Formula	Functional	Remark	ΔVth [V]
amorphous SiO2/HfO2 with an oxide layer of 50% Eu and 50% Sn	ML-DFT-r2SCAN	a learned potential made the glass; this method failed a lab check; the HfO2 is largely crystalline	-0.24
(Tb,Zr)Ox-inserted amorphous SiO2/HfO2 (inserted cations: 75% Tb, 25% Zr)	ML-DFT-r2SCAN	a learned potential made the glass; this method failed a lab check; the HfO2 is largely crystalline	-0.33